# Surrogate-model predictions for known or invented materials (not first-principles results)

Mn$_{2}$Zr$_{3}$Si$_{4}$ in P4/mmm / ML-r2SCAN / permittivity at 633 nm (ε1) 3.5
Ba$_{4}$Ru$_{3}$Ga in Pmm2 / ML-r2SCAN / permittivity at 633 nm (ε1) 4.2
Hf9SnMo3 in P63/m / ML-r2SCAN / permittivity at 633 nm (ε1) 2.2
Sr$_{3}$ZnSb$_{3}$ in C2/m / ML-r2SCAN / permittivity at 633 nm (ε1) 13.5
Lu$_{4}$Os$_{7}$Ge$_{6}$ in Im-3m / ML-r2SCAN / permittivity at 633 nm (ε1) 8.9
Sc$_{2}$Au$_{2}$Al in P4/mbm / ML-r2SCAN / permittivity at 633 nm (ε1) -4.9
Mg$_{8}$Pt$_{2}$In$_{3}$ in Cmmm / ML-r2SCAN / permittivity at 633 nm (ε1) -15.6
UNi$_{2}$B$_{2}$C in I4/mmm / ML-r2SCAN / permittivity at 633 nm (ε1) -1.4
Sr$_{2}$Ga$_{3}$Ni$_{15}$AgGe$_{7}$ in I4/mmm / ML-r2SCAN / permittivity at 633 nm (ε1) -5.0
Ni3As in Pmm2 / ML-r2SCAN+rVV10 / permittivity at 633 nm (ε1) -4.5
Rh$_{5}$Pd$_{2}$ in R-3m / ML-r2SCAN / permittivity at 633 nm (ε1) -33.4
Ti$_{9}$Al$_{6}$CoNi$_{2}$N$_{3}$ in I-42m / ML-r2SCAN / permittivity at 633 nm (ε1) 2.2
NiRuRh6 in P4/mmm / ML-r2SCAN / permittivity at 633 nm (ε1) -34.1
SrCaYbPd$_{9}$ in P-6m2 / ML-r2SCAN / permittivity at 633 nm (ε1) -2.6
CaRhSn in Pnma / ML-r2SCAN / permittivity at 633 nm (ε1) -4.0
Ga$_{2}$WOs$_{3}$ in Cmmm / ML-r2SCAN / permittivity at 633 nm (ε1) 18.7